Within ML-DFT-r2SCAN, LiAlC in F-43m is found to have a hole mass of 0.67 m_e.